Q: What does ML-r²SCAN give for ZnGa4As4S (Imm2)?
A: The density ρ is 5.05 g/cm3.

Task: estimate the ML-HSE result for Ag3DySe3 (R3c) (remark: 4f levels left out).
Answer: predicted smallest same-k valence-to-conduction gap with SOC 1.49 eV

Q: What does ML-r²SCAN+U give for Ca2MnB6O12 (R-3)?
A: The Curie–Weiss θ is 2 K.

Q: What does ML-r²SCAN give for Ba2Ge15Ga2 (R-3m)?
A: The smallest principal value of unscreened ħω_p is 0.97 eV.

Q: What does ML-GW (G0W0@r²SCAN) give for ScInO3 (Pnma)?
A: The predicted smallest direct gap is 4.98 eV.

Task: estimate the ML-r²SCAN result for La8Al8Cu3Si15 (R-3m).
Answer: spin polarisation P(EF) 2 %

Q: What does ML-r²SCAN+rVV10 give for YGa2Te4 (P-42m)?
A: The imaginary part of the dielectric constant due to interband transitions at 2 eV is 3.42.

Task: estimate the ML-r²SCAN+rVV10 result for Pb(111) deposited on zircon-type ScPO4(100) (remark: this method failed a lab check).
Answer: θc 102 degrees